Estimates, from a fitted model

Table. ML-estimated melting temperature [K].
AsBr3O is 334
intermetallic YCo is 1379
Rb3Al0.8Mn0.2F6 is 1043
intermetallic EuNi2 is 1372
rubidium lanthanum fluoride Rb3LaF6 is 1217
NbBr3O is 581
CrSiSb is 1228
LaS0.9999N0.0101O0.015 (Fm-3m) is 2414
indium oxide In11O is 418
KBaH6C2SO5 (P-1) is 653
ZrTa2Al2Cr2S13 is 1405
strontium tin selenide Sr2SnSe4 is 1337
holmium gallium oxide HoGaO3 is 2112
titanium germanide Ti4Ge is 1825
thallium aluminum telluride TlAlTe2 is 1146
zirconium tetrabromide is 593
intermetallic Pr2Pt (Pmmn) is 1449
In2AuSe3I is 1015
intermetallic Mg2Tl (P63/mmc) is 676
terbium manganese sulfide TbMn2S4 is 1542
AgSOF3 is 351
rubidium cerium bromide Rb3CeBr6 is 942
SeI4 is 382
Ge3Bi2S9 is 953